* Ba₂TlCdFeCuO₇ (C2/c, no. 15): ML-r²SCAN+U effective mass (holes) 1.38 mₑ
* Cs2BaMgH6 (Fm-3m): ML-DFT (r2SCAN) mean κ_lat at room temperature with no phonon–isotope scattering (r2SCAN phonon BTE) 3.9 W m⁻¹ K⁻¹
* NaHg₂O₂I (P6₂22, no. 180): ML-DFT (r2SCAN) effective mass (holes) 1.64 mₑ
* WSe₂ monolayer covered by Lu₂Si₂O₇: ML-r²SCAN with hybrid band edges (remark: a learned potential made the glass; this method failed a lab check) electron injection barrier 1.98 eV
* Gd₃InTe₂ (Immm, no. 71), (1 0 3) surface plane: ML-DFT (r2SCAN) WF 3.50 eV
* P-62m Pd2Si(0001) on P63/mmc Ti2AlN(0001): ML-r²SCAN+rVV10 (remark: this method failed a lab check) work of separation W_sep 4.46 J/m²
* ErGa₃/Ge(001) contact: ML-r²SCAN with HSE06 band edges (remark: this method failed a lab check; 4f levels left out) φBn 0.30 eV
* Hf₃Rh₅/6H-SiC(0001) contact: ML-r²SCAN with HSE06 band edges (remark: this method failed a lab check) φBn 1.18 eV
* RhZn₂Al₆ (P6̄2m, no. 189): ML-DFT (r2SCAN) estimated band-gap energy 0.00 eV
* Fm-3m Rh(110) on P63/mmc Ru(10-10), fit 2: ML-r²SCAN+rVV10 (remark: this method failed a lab check) work of separation W_sep 5.56 J/m²
* Ho₂PdSi₂ (Immm, no. 71), (0 1 0) surface plane: ML-DFT (r2SCAN) WF 3.96 eV
* Na₂HfGeO₅ (P4/nmm, no. 129), (0 0 1) surface plane, from the bulk band edges: ML-hybrid DFT (HSE06) ionisation energy 4.75 eV
* WS₂ monolayer supported on Fe(110): ML-r²SCAN+rVV10 unrelaxed separation energy per unit area 1.38 J/m²
* rhombohedral RbIO₃(112̄0)/tetragonal CuInSe₂(110) junction: ML-r²SCAN+rVV10 with HSE06 band edges Ev(RbIO₃) - Ev(CuInSe₂) -2.35 eV
* NdCoP₂ (Cmcm, no. 63), paired Co-on-P and P-on-Co antisites, charge: 0: ML-DFT (r2SCAN) energy required to interchange two atoms on nearby lattice sites 2.88 eV
* ZnAu₂Cl₈ (P2₁/c, no. 14), substitutional Fe on the Zn site (Fe_Zn): ML-DD-RSH-CAM (remark: further charges may be stable) E(0/-1) - E_VBM 3.73 eV